Learned estimates of DFT results for materials that may not exist (not calculations):

We ran ML-RPBE on the (100) surface of RuTe2 (ruthenium telluride) (Pa-3, No. 205) and found that its adsorption energy of C by RPBE is 3.76 eV.
We ran ML-DFT-r2SCAN on the (110) surface of Sc-Co-Ni-Ir compound Sc8Co8Ni7Ir (Cmm2, No. 35) and found that its work function is 3.60 eV.
We ran ML-DFT-r2SCAN on the Al-Fe-Co-Ni compound AlFeCo2Ni7 (F-43m, No. 216) and found that its shear modulus is 92 GPa.
We ran ML-r²SCAN and r²SCAN+rVV10 on LiCu2PSe4 (I-42m, No. 121) and found that its static dielectric constant is 10.4.